At the ML-DFT (r2SCAN) level, Nb3Ga on InGaP2(001) shows an interface energy of -0.1 J/m².
According to ML-DFT (r2SCAN), the AlN(10-10)/PtAl₂ interface has an interface energy of 2.0 J/m².